Surrogate-model predictions

ML-hybrid DFT (HSE06) run on monoclinic Ga₂O₃, Mo-F pair (Mo_Ga–F_O) finished: binding energy (neutral defects, positive = bound) = 0.07 eV